Machine-learning estimates, not calculations

At the ML-estimated DFT-r2SCAN level, Vac_N-mediated Cr_N diffusion in TaN (P-6m2) (WC-type) shows a migration barrier of 4.77 eV.
According to ML-DFT-r2SCAN, I migration by the vacancy mechanism in Ge (Fd-3m) (diamond-cubic, on Ge's site, paired with a vacancy of Ge, charge +2) has a migration barrier of 1.52 eV.
According to estimated DFT-HSE06, diffusion of interstitial antimony in Y3Al5O12 (Ia-3d) (garnet, q=+3) has a migration barrier of 1.42 eV.
According to ML-predicted DFT-r2SCAN, diffusion of interstitial manganese in AlN (q=+2) has a migration barrier of 2.07 eV.
At the ML-predicted DFT-HSE06 level, diffusion of interstitial nitrogen in SnO (P4/nmm) (tetragonal, q=-3) shows a migration barrier of 1.24 eV.
At the ML-estimated DFT-HSE06 level, diffusion of interstitial bromine in YOF (R-3m) (rhombohedral, q=+1) shows a migration barrier of 1.31 eV.
According to surrogate DFT-HSE06, diffusion of interstitial iodine in MgO (q=+3) has a migration barrier of 2.23 eV.
At the surrogate DFT-r2SCAN level, Vac_Ti-mediated Ni_Ti diffusion in TiC (Fm-3m) (rock-salt) shows a migration barrier of 3.83 eV.